ML-HSE06 with spin–orbit coupling predicts that AlSb<sub>0.5625</sub>As<sub>0.4375</sub>/Ga<sub>0.1875</sub>Al<sub>0.8125</sub>Sb, strained to InAs (110) (remark: this method failed a lab check) has a hole barrier from AlAs<sub>0.4375</sub>Sb<sub>0.5625</sub> into Al<sub>0.8125</sub>Ga<sub>0.1875</sub>Sb of -0.3 eV.
ML-r²SCAN+rVV10 with HSE06 band edges gives a PtSn(10-11) contact to ThCl<sub>4</sub>(101) (remark: this method failed a lab check) a Φ<sub>Bn</sub> of 1.6 eV.
ML-PBE0 gives Ti<sub>2</sub>ScCsO<sub>6</sub> (R-3) a predicted bandgap of 6.0 eV.
ML-HSE06 with spin–orbit coupling predicts that GaSb<sub>0.5625</sub>As<sub>0.4375</sub>/AlP<sub>0.3125</sub>As<sub>0.6875</sub>, strained to InP (001) (remark: this method failed a lab check) has a hole barrier from GaAs<sub>0.4375</sub>Sb<sub>0.5625</sub> into AlAs<sub>0.6875</sub>P<sub>0.3125</sub> of 0.9 eV.
ML-r²SCAN+rVV10 with HSE06 band edges predicts that a film of SrHCl(001) on ZnF<sub>2</sub>(110) has a hole barrier from SrHCl into ZnF<sub>2</sub> of 3.2 eV.
ML-r²SCAN with hybrid band edges predicts that the a-Ho<sub>0.6</sub>Zr<sub>0.4</sub>O<sub>1.7</sub>–4H-SiC interface (remark: a learned potential made the glass; this method failed a lab check; 4f levels left out) has a conduction-edge offset (Ho<sub>0.6</sub>Zr<sub>0.4</sub>O<sub>1.7</sub> minus 4H-SiC) of 0.2 eV.
ML-r2SCAN meta-GGA predicts that Ba3Ho2S6 (C2) (remark: 4f levels left out) has a predicted bandgap of 2.3 eV.
ML-r²SCAN+rVV10 with HSE06 band edges gives IrTe<sub>2</sub>/ML HfSe<sub>2</sub> (remark: this method failed a lab check) a Φ<sub>Bn</sub> of 0.3 eV.
ML-r2SCAN meta-GGA gives MgNi<sub>4</sub>Al (F-43m) a formation energy per atom of -0.3 eV atom⁻¹.
ML-r2SCAN meta-GGA predicts that amorphous GeSeS (atomic ratio Ge:Se:S = 22:50:28) (remark: a learned potential made the glass) has a dielectric constant κ (static) of 6.6.
ML-r2SCAN meta-GGA predicts that La2Sc14C9N8 (P-1) has a predicted bandgap of 0.0 eV.
ML-RPBE predicts that the (0001) face of Cr<sub>2</sub>TiSi<sub>6</sub> (P6<sub>2</sub>22) has a RPBE adsorption energy of H of -0.1 eV.
ML-r²SCAN+rVV10 gives Li2ZnCl4 (Fd-3m) (remark: without LO-TO splitting) an ω<sub>max</sub>(Γ) of 355 cm^-1.
ML-r²SCAN+rVV10 predicts that PtSr<sub>3</sub>Ca (I4mm) has a predicted bandgap of 0.0 eV.
an ML model of the study of a defect (r²SCAN+rVV10, against HSE06's band edges) predicts that Al<sub>i</sub> in Bi<sub>2</sub>InRb<sub>3</sub> (Ibam) (remark: further charges may be stable) has an E<sub>f</sub>(defect) at E<sub>F</sub> = (E<sub>V</sub> + E<sub>C</sub>)/2 for the most favorable chemical potentials of 1.2 eV.
ML-RPBE predicts that the (10-10) face of Lu<sub>4</sub>As<sub>3</sub>Se (P-3m1) has a RPBE adsorption energy of O of -1.6 eV.
ML-r²SCAN+U predicts that Sr2Ni(GaO3)2 (C2/m) (at 300 K) has an isotopically pure κ<sub>ph</sub> of 4 W/m·K.
ML-BEEF-vdW, on RPBE's structures predicts that the (103) face of Zn<sub>12</sub>Sc<sub>15</sub>Y<sub>5</sub>La<sub>4</sub>Li<sub>4</sub> (Pmm2) has an adsorption energy ΔE_H calculated with the BEEF-vdW functional of -1.0 eV.
ML-r2SCAN meta-GGA gives Sc<sub>7</sub>Zr<sub>7</sub>HfBaGe<sub>8</sub> (P-6m2) a resistivity ρ at 300 K of 85 uOhm cm.
ML-r2SCAN meta-GGA predicts that C and Zr on each other's sites in AuZr<sub>6</sub>C<sub>4</sub> (Cmcm) (charge: 0) has a site-exchange energy for two neighboring atoms of 10.2 eV.
ML-r²SCAN with hybrid band edges gives the a-Hf<sub>0.8</sub>Zr<sub>0.2</sub>O<sub>1.71</sub>N<sub>0.19</sub>–ML MoTe<sub>2</sub> interface (remark: a learned potential made the glass; this method failed a lab check) a conduction-edge offset (Hf<sub>0.8</sub>Zr<sub>0.2</sub>O<sub>1.71</sub>N<sub>0.19</sub> minus MoTe<sub>2</sub>) of 1.6 eV.
ML-r²SCAN+rVV10 gives the (11-2) face of As<sub>4</sub>Se<sub>4</sub> (P2<sub>1</sub>/c) a specific surface energy of 0.2 J m-2.
ML-DD-r²SCANH with spin-orbit coupling predicts that SnAlLiS<sub>4</sub> (I-4) has a predicted bandgap of 4.3 eV.
ML-r²SCAN+rVV10 predicts that Ca<sub>2</sub>Be(PO<sub>4</sub>)<sub>2</sub>·2H<sub>2</sub>O (P-1) has a G-modulus of 47 GPa.
ML-r2SCAN meta-GGA gives Vac<sub>N</sub><sup>0</sup> in TcCs<sub>3</sub>N<sub>3</sub> (C2/m) (N-rich) a ΔE<sub>f</sub> of 2.2 eV.
ML-r2SCAN meta-GGA gives a dilute Cr solute in Zr (P6/mmm) a dissolution energy from the elemental solute of 0.8 eV.
ML-r²SCAN with HSE06 band edges predicts that N<sub>O</sub> in spinel Sc<sub>2</sub>ZnO<sub>4</sub> (in the growth that favours it most) (remark: further charges may be stable) has a defect formation enthalpy with the Fermi energy at midgap of 2.8 eV.
ML-r²SCAN+rVV10 gives C2/m Y2Si2O7(010) on R-3c Ga2O3(0001) (remark: this method failed a lab check) a work of separation of 2.5 J m-2.
ML-r²SCAN+rVV10 predicts that NiBSb<sub>2</sub> (P2/m) has a G-modulus of 39 GPa.
ML-r2SCAN meta-GGA gives GaSrB<sub>3</sub>O<sub>7</sub> (Cmme) a G-modulus of 120 GPa.
ML-r²SCAN+rVV10 gives the (10-1) surface of Tl2CuVSe4 (C2/c) (from the bulk band edges) a VBM depth below vacuum of 5.0 eV.
ML-r²SCAN, quasi-harmonic to first order predicts that GdPtSbO6 (Immm) has a r2SCAN-calculated average linear thermal expansivity at T = 300 K of 4 ppm/K.